{"compound": "amorphous Si41B31Ba28 oxide", "method": "ML-r2SCAN+rVV10", "remark": "a learned potential made the glass", "modulus of elasticity [GPa]": 46}